Values estimated by a neural network for known or invented materials (not calculations):

Q: What does ML-r2SCAN+rVV10 give for intermetallic Ag5GaSn (C2/c, monoclinic)?
A: The average linear thermal expansivity at room temperature is 20 10⁻⁶/K.

Q: What does ML-r²SCAN give for niobium vanadium chromium sulfide (Nb2VCr6S12) (C2/m, monoclinic)?
A: The average linear thermal expansivity at room temperature is 10 10⁻⁶/K.

Q: What does ML-r2SCAN, quasi-harmonic to first order give for barium palladium oxide (Ba2Pd3O8) (C2/m, monoclinic)?
A: The r²SCAN orientation-averaged coefficient of linear thermal expansion at room temperature is 6 10⁻⁶/K.

Task: estimate the ML-r2SCAN, quasi-harmonic to first order result for Y6Hf6Te3IrO30 (P2_1, monoclinic).
Answer: r²SCAN orientation-averaged coefficient of linear thermal expansion at room temperature 6 10⁻⁶/K

Q: What does ML-r²SCAN give for Sr5As3O13 (P6_3/m, hexagonal)?
A: The average linear thermal expansivity at room temperature is 12 10⁻⁶/K.

Q: What does ML-r2SCAN, quasi-harmonic to first order give for lithium barium nickel nitride (Li7Ba2NiN4) (Imm2, orthorhombic)?
A: The r²SCAN orientation-averaged coefficient of linear thermal expansion at room temperature is 18 10⁻⁶/K.

Q: What does ML-r2SCAN, quasi-harmonic to first order give for Nb8Te7SeIBr7 (P-31m, trigonal)?
A: The r²SCAN orientation-averaged coefficient of linear thermal expansion at room temperature is 14 10⁻⁶/K.

Q: What does ML-r2SCAN, quasi-harmonic to first order give for Fe6In (P6322)?
A: The r²SCAN orientation-averaged coefficient of linear thermal expansion at room temperature is 13 10⁻⁶/K.

Q: What does ML-r2SCAN, quasi-harmonic to first order give for scandium cerium nitride (Sc2CeN3) (I4/mmm, tetragonal)?
A: The r²SCAN orientation-averaged coefficient of linear thermal expansion at room temperature is 9 10⁻⁶/K.

Task: estimate the ML-r2SCAN, quasi-harmonic to first order result for intermetallic BaCo2Ni2 (I4/mmm, tetragonal).
Answer: r²SCAN orientation-averaged coefficient of linear thermal expansion at room temperature 14 10⁻⁶/K

Q: What does ML-r2SCAN+rVV10, quasi-harmonic to first order give for C16H17N3O4 (P-31m)?
A: The r²SCAN orientation-averaged coefficient of linear thermal expansion at room temperature is 22 10⁻⁶/K.

Task: estimate the ML-r²SCAN result for Zr2CN (I-42d, tetragonal).
Answer: average linear thermal expansivity at room temperature 6 10⁻⁶/K

Q: What does ML-r2SCAN, quasi-harmonic to first order give for intermetallic Ti4InSn (C2/m, monoclinic)?
A: The r²SCAN orientation-averaged coefficient of linear thermal expansion at room temperature is 10 10⁻⁶/K.

Task: estimate the ML-r²SCAN result for FeAu2 (P4/mmm).
Answer: average linear thermal expansivity at room temperature 17 10⁻⁶/K

Q: What does ML-r²SCAN give for scandium silicide (Sc5Si3) (P6_3/mcm, hexagonal)?
A: The average linear thermal expansivity at room temperature is 10 10⁻⁶/K.

Q: What does ML-r2SCAN+rVV10 give for Sr3SbAs (Pmmn)?
A: The average linear thermal expansivity at room temperature is 14 10⁻⁶/K.